Machine-learning estimates for materials that may not exist (not calculations)

ML-DFT-HSE06 run on CrZnO4 [Cmcm], (1 1 0) facet, from the bulk band edges finished: ionisation energy = 10.18 eV
ML-DFT-r2SCAN run on RhNiCoV [Pmmm] finished: shear elastic modulus = 125 GPa
ML-DFT-r2SCAN run on amorphous SiO2/HfO2 with a mixed-oxide dipole layer (75% Sm, 25% Nd) (remark: a learned potential made the glass; this method failed a lab check; the HfO2 is largely crystalline) finished: Vth change = -0.520 V
ML-r2SCAN+rVV10 run on CSe2 [I-42d] finished: average linear thermal expansion coefficient at 300 K = 9.7 ppm/°C
ML-DFT-r2SCAN run on Si0.74Al0.2B0.06O1.87 glass (remark: a learned potential made the glass) finished: low-frequency dielectric constant = 4.23
ML-DFT-r2SCAN run on BaSrPd4Si4 [P-3m1], (10-13) surface finished: specific surface energy = 0.96 J/m^2
ML-r2SCAN+D3 run on Ge4S69Sb18Se9 glass (remark: a learned potential made the glass) finished: energy of formation (E_form) = -0.06 eV atom⁻¹
ML-DFT-r2SCAN run on In5Au6Ca [C2/m] finished: predicted band gap E_g = 0.00 eV
ML-r2SCAN+rVV10 run on HgCdTe2 [R3m], 300 K finished: isotopically pure lattice thermal conductivity = 0.99 W/mK
ML-r2SCAN+U run on Cu3B7O13Br [F-43c] finished: hole effective mass m_h* = 4.5 mₑ
ML-DD-r2SCANH with spin-orbit coupling run on AlGa3N4 [P3m1] finished: predicted band gap E_g = 4.20 eV
ML-DFT-r2SCAN run on BeNb2B2 [P4/mnc], (1 0 2) facet finished: vacuum work function = 4.35 eV
ML-DFT-HSE06 run on Sn2Th6RbCs4Sb11 [P3m1] finished: high-frequency dielectric constant = 10.4
ML-r2SCAN+rVV10 run on PPtAu2 [C2/c] finished: predicted band gap E_g = 0.00 eV
ML-r2SCAN with HSE06 band edges run on HfS2 [Fd-3m], Al on Hf's site, in the growth that favours it most (remark: further charges may be stable) finished: defect formation enthalpy with the Fermi energy at midgap = 1.08 eV
an ML model of the study of adsorption in HSE06 (starting from r2SCAN+rVV10's structures) run on Pt2Bi3Na3S10 [P-1], (1 1 0) facet finished: energy of sulfur adsorption with the Heyd–Scuseria–Ernzerhof (HSE06) functional = 0.28 eV